Estimates, from a fitted model

Table. ML-estimated electrical resistivity [μΩ-cm].
La2Y4GeMo: 203
orthorhombic intermetallic NdGa₄Ir (Cmcm): 44.5
RuRh3C: 34.1
InPd₃S₄ (indium palladium sulfide): 131
intermetallic Yb₃Rh: 78
SrSi₁.₉Ga₀.₁: 101
NaSbCo: 131
intermetallic MnV₆Sn₆: 182